## Pt in hcp Co at 650 K
ML-r2SCAN results
free energy of segregation to grain boundaries: -0.2 eV

## amorphous Ti0.7P0.3O2.15 in contact with ML MoS2
ML-r2SCAN with hybrid band edges results
remark: a learned potential made the glass; this method failed a lab check
electron barrier: 0.7 eV

## Ca5Mg24 (I-43m, #217), (1 1 0) surface
ML-r2SCAN results
adsorption energy of F by r2SCAN: -2.8 eV

## Fm-3m NaH(100) on C2/m MgMoO4(110)
ML-r2SCAN+rVV10 results
remark: this method failed a lab check
work of separation: 0.5 J/m²